Estimates for ideal, clean interfaces

[ML-estimated r²SCAN+rVV10] CsGeI3(11-20) [R3m] grown on TiPtSn(110) [F-43m]: work of separation (WoS) = 1.21 J m⁻²
[ML-estimated r²SCAN+rVV10] Fm-3m Co2MnGe(111) on Fm-3m Ir(111): work of separation (WoS) = 4.92 J m⁻²
[ML-estimated r²SCAN+rVV10] CoGe2(201) [Cmce] grown on GdGaO3(001) [Pnma] (remark: this method failed a lab check: work of separation): work of separation (WoS) = 1.15 J m⁻²
[ML-estimated r²SCAN+rVV10] YbHg(110) [Pm-3m] grown on Cs2PtCl6(110) [Fm-3m] (remark: this method failed a lab check: work of separation): work of separation (WoS) = 1.58 J m⁻²
[ML-estimated r²SCAN+rVV10] P63/mmc TaS2(0001) on Pmmn Ag3Sn(100): work of separation (WoS) = 0.96 J m⁻²
[ML-estimated r²SCAN+rVV10] F-43m GaAs(110) on Fddd SrN6(113): work of separation (WoS) = 0.32 J m⁻²
[ML-estimated r²SCAN+rVV10] Im-3m Li(100) on Fddd TiGe2(111): work of separation (WoS) = 1.82 J m⁻²
[ML-estimated r²SCAN+rVV10] Mg3NF3(100) [Pm-3m] grown on CoAl2O4(100) [Fd-3m]: work of separation (WoS) = 1.84 J m⁻²
[ML-estimated r²SCAN+rVV10] Pm-3m TaIr3(100) on Pm-3m HoTl(110): work of separation (WoS) = 4.09 J m⁻²
[ML-estimated r²SCAN+rVV10] YAg(100) [Pm-3m] grown on Mg3Nb6O11(11-20) [P-3m1] (remark: this method failed a lab check: work of separation): work of separation (WoS) = 2.73 J m⁻²
[ML-estimated r²SCAN+rVV10] BiOF(001) [P4/nmm] grown on LaAlO3(10-14) [R-3c]: work of separation (WoS) = 0.93 J m⁻²
[ML-estimated r²SCAN+rVV10] MgTe2(100) [Pa-3] grown on KInTe2(110) [I4/mcm]: work of separation (WoS) = 0.33 J m⁻²
[ML-estimated r²SCAN+rVV10] Zr3AlN(001) [Cmcm] grown on Ge(111) [Fd-3m] (remark: this method failed a lab check: work of separation): work of separation (WoS) = 2.45 J m⁻²
[ML-estimated r²SCAN+rVV10] NbGe2(10-10) [P6222] grown on VH2(111) [Fm-3m]: work of separation (WoS) = 2.13 J m⁻²
[ML-estimated r²SCAN+rVV10] Pd2B(110) [Pnnm] grown on PtSe2(0001) [P-3m1]: work of separation (WoS) = 1.03 J m⁻²
[ML-estimated r²SCAN+rVV10] Hf2Te(100) [C2/m] grown on Sr(0001) [P63/mmc]: work of separation (WoS) = 1.24 J m⁻²
[ML-estimated r²SCAN+rVV10] NbRh3(100) [Pm-3m] grown on HfGe2(001) [Cmcm]: work of separation (WoS) = 4.17 J m⁻²
[ML-estimated r²SCAN+rVV10] CuAl2(110) [I4/mcm] grown on Ca3BN3(110) [P4/mmm] (remark: this method failed a lab check: work of separation): work of separation (WoS) = 1.9 J m⁻²
[ML-estimated r²SCAN+rVV10] Pm-3m SrTiO3(100) on Fm-3m SrSe(100): work of separation (WoS) = 0.71 J m⁻²
[ML-estimated r²SCAN+rVV10] TiN(100) [Fm-3m] grown on TiCoSb(110) [F-43m] (remark: this method failed a lab check: work of separation): work of separation (WoS) = 1.65 J m⁻²
[ML-estimated r²SCAN+rVV10] Zr5Al3C(10-10) [P63/mcm] grown on ScPd3(110) [Pm-3m]: work of separation (WoS) = 3.91 J m⁻²
[ML-estimated r²SCAN+rVV10] Fm-3m TiN(100) on Cmcm YGe(001): work of separation (WoS) = 1.16 J m⁻²
[ML-estimated r²SCAN+rVV10] InSb(110) [F-43m] grown on LiZnP(110) [F-43m]: work of separation (WoS) = 0.53 J m⁻²
[ML-estimated r²SCAN+rVV10] Ce(001) on La2SiO5(−101) (X1 oxyorthosilicate structure) (remark: this method failed a lab check: a work of adhesion's change between two substrates): interfacial cleavage energy = 1.19 J m⁻²